Machine-learning estimates, not calculations

| Formula | Space group | Case | Theory | Remark | Result |
|---|---|---|---|---|---|
| alpha-Al2O3 | - | (Sn_Al + Ti_Al) complex | ML-estimated HSE06 | shallow levels aren't counted | (-/2-) defect level above the top of the valence band 6.77 eV |
| diamond cubic Si | #227 | (Cr_i + O_i) complex | ML-estimated HSE06 | shallow levels aren't counted | (+/0) defect level above the top of the valence band 1.13 eV |
| α-quartz SiO2 | P3221 | vacancy of Si next to interstitial H | ML-predicted HSE06 | shallow levels aren't counted | (0/-) defect level above the top of the valence band 3.12 eV |
| monoclinic HfO2 | P21/c | vacancy of O next to interstitial Ni | ML-HSE06 | shallow levels aren't counted | (2+/+) defect level above the top of the valence band 3.78 eV |
| 4H-SiC | P63mc | In on Si's site next to interstitial Be | surrogate HSE06 | shallow levels aren't counted | (+/-) defect level above the top of the valence band 2.63 eV |
| diamond-cubic Ge | Fd-3m | Ba on Ge's site next to a vacancy of Ge | estimated HSE06 | shallow levels aren't counted | (0/-) defect level above the top of the valence band 0.41 eV |
| bixbyite In2O3 | - | (Be_In + Y_In) complex | estimated HSE06 | shallow levels aren't counted | (0/-) defect level above the top of the valence band 1.24 eV |